# Output of a DFT surrogate for known or invented materials

Q: What does ML-r2SCAN give for MnPd4Ge (C2/m)?
A: The highest plasma frequency is 4.95 eV.

Q: What does ML-r²SCAN+rVV10 give for Si₃H₁₂F₃N (Pnma, orthorhombic)?
A: The distance to the next conduction band is 0.06 eV.

Q: What does ML-r2SCAN give for Ca3Al2Sn2 (Immm)?
A: The interband ε2 (1.5 eV) is 11.6.

Q: What does ML-r2SCAN give for GaZrLaSr (P3, trigonal)?
A: The lowest plasmon is 11.2 eV.

Task: estimate the ML-r²SCAN+SOC result for Ca26H36Cd2Zn2Se6 (P-1).
Answer: conduction spin splitting 0.0 meV

Q: What does ML-r2SCAN give for CuLiNa₂Te₂ (Ibam, orthorhombic)?
A: The volume is 24.0 Å³/atom.

Task: estimate the ML-r²SCAN+U result for MoBe₂BO₆ (Pnma, orthorhombic).
Answer: Young's modulus 293 GPa

Q: What does ML-r2SCAN give for Al₁₀Ru₂Zn (Cmcm, orthorhombic)?
A: The lowest plasmon is 17.9 eV.